Approximate values from a learned model for materials that may not exist

Task: estimate the ML-r2SCAN meta-GGA result for Sn dissolved in Ta at 650 K.
Answer: free energy of segregation to grain boundaries -0.44 eV

Task: estimate the ML-r2SCAN meta-GGA result for Sn dissolved in Al at 900 K.
Answer: free energy of segregation to grain boundaries -0.64 eV

Task: estimate the ML-r²SCAN+rVV10 with HSE06 band edges result for Sr2ZnN2(001) (I4/mmm)/C(100) (Fd-3m).
Answer: valence offset (film less substrate) 1.37 eV

Q: What does an ML model of a learned potential give for a-Si0.76Ta0.24O2.12?
A: The density is 3.36 g/cm³.

Task: estimate the ML-r²SCAN+rVV10 with HSE06 band edges result for the Cu(001)–Zr-ended SrZrO3(101) interface.
Answer: electron barrier 1.90 eV

Q: What does an ML model of a dielectric-dependent hybrid + SOC give for a Pb0.5Sr0.5TiO3/BiSc0.75Al0.25O3 heterostructure on a (001) KTa0.25Nb0.75O3 substrate (remark: this method failed a lab check)?
A: The hole barrier from the first layer into the second is 0.11 eV.

Q: What does ML-r2SCAN meta-GGA give for Nb2SnBaO8 [C2/m, No. 12]?
A: The predicted band gap is 4.71 eV.

Task: estimate the ML-r²SCAN on a learned potential's paths result for migration of the oxygen vacancy in FeSbO4 [C2/m, No. 12] (ion charge: -2, path: the easiest).
Answer: migration barrier 1.03 eV

Q: What does ML-r²SCAN+rVV10 give for the (001) surface of HBiF4 [P21/m]?
A: The ionization potential is 8.38 eV.

Q: What does ML-r²SCAN with HSE06 band edges give for a phosphorus antisite on the silicon site in BeSiSn2As6P2 [R3, No. 146] (in the growth that favours it most) (remark: further charges may be stable)?
A: The formation energy with Fermi level in mid gap is 0.79 eV.

Q: What does ML-r2SCAN meta-GGA give for dilute-limit Pd incorporation in As [P63/mmc, No. 194]?
A: The heat of solution from its element is 0.04 eV.

Task: estimate the ML-r²SCAN+rVV10 result for a neutral S vacancy in Rb2NbSe2S [C2/m] (S-rich).
Answer: formation energy 4.47 eV

Q: What does ML-r2SCAN meta-GGA give for largely disordered Tc3Sr on amorphous Al2O3 with 7 O/nm² between them (remark: a learned potential made the glass)?
A: The unrelaxed work of separation is 2.65 J/m².

Task: estimate the ML-r²SCAN with HSE06's shift result for a-Ga7Se14Te79 (remark: a learned potential made the glass; this method failed a lab check).
Answer: predicted Tauc gap 0.58 eV

Q: What does ML-r2SCAN meta-GGA give for the (001) IrSr2O5 surface [Pnma, No. 62]?
A: The ionization potential is 3.76 eV.

Task: estimate the ML-r2SCAN meta-GGA result for Ni6ReAl3Ti8Zr6 [C2/m, No. 12].
Answer: plasma frequency 1.83 eV

Q: What does ML-r²SCAN with HSE06 band edges give for an oxygen antisite on the lanthanum site in Ti3La2O9 [P2/m, No. 10] (in the growth that favours it most) (remark: further charges may be stable)?
A: The formation energy with Fermi level in mid gap is 3.47 eV.

Q: What does ML-r²SCAN+rVV10 give for AlAs(110) (F-43m) deposited on Bi2Al4O9(010) (Pbam) (remark: this method failed a lab check)?
A: The work of separation is 0.74 J/m².

Task: estimate the ML-HSE06 hybrid DFT result for substitutional molybdenum on the titanium site in TiY2O5 [Pnma, No. 62] (remark: further charges may be stable).
Answer: transition level above valence band (+1/0) 3.50 eV

Task: estimate the ML-r²SCAN+rVV10 with HSE06 band edges result for the Co(0001)–ThO2(111) interface.
Answer: electron barrier 2.36 eV

Q: What does ML-HSE06 hybrid DFT give for GaAuSiO5 [C2/m, No. 12]?
A: The predicted band gap is 3.32 eV.

Q: What does ML-r²SCAN+rVV10 give for the Ag(001)–Y2Si2O7(110) interface (remark: this method failed a lab check)?
A: The work of separation is 0.72 J/m².

Task: estimate the ML-r²SCAN, quasi-harmonic to first order result for Zr3ScC4 [P-3, No. 147].
Answer: mean linear thermal expansion at 300 K by r2SCAN 6.3 10⁻⁶/K

Q: What does ML-r²SCAN+rVV10 give for the monolayer HfSe2/Cu(110) interface?
A: The unrelaxed work of separation is 1.00 J/m².

Task: estimate the ML-r2SCAN meta-GGA result for crystalline CuRu on an Al2O3 substrate (remark: a learned potential made the glass; this method failed a lab check).
Answer: effective work function 4.69 eV

Q: What does ML-r²SCAN+rVV10 with HSE06 band edges give for a HfW2(100) (Fd-3m) contact on La2Hf2O7(110) (Fd-3m) (remark: this method failed a lab check)?
A: The electron barrier is 1.76 eV.

Task: estimate the ML model of a dielectric-dependent hybrid + SOC result for a β-AlGa0.75In0.25O3/β-Al0.25In0.25Ga1.5O3 heterostructure on a (001) β-AlIn0.25Ga0.75O3 substrate (remark: this method failed a lab check).
Answer: electron barrier from the first layer into the second -0.53 eV

Q: What does ML-r²SCAN+rVV10 give for In2CsKTeSe3 [P4/mbm, No. 127]?
A: The shear modulus is 13.2 GPa.

Task: estimate the ML-r2SCAN meta-GGA result for the (001) Co4ScLaB4 surface [P4/mmm, No. 123].
Answer: surface energy 1.64 J/m2

Q: What does ML-r²SCAN+rVV10 with HSE06 band edges give for the monolayer SnSe2/RuO2(110) interface (remark: this method failed a lab check)?
A: The electron barrier is 0.43 eV.

Task: estimate the ML-r2SCAN meta-GGA result for a neutral zinc-site vacancy in Zn2C3O8 [C2/m, No. 12] (Zn-rich).
Answer: formation energy 6.44 eV

Q: What does ML-r²SCAN with HSE06 band edges give for Si(111) with a TiPt3 overlayer (remark: this method failed a lab check)?
A: The electron barrier is 0.69 eV.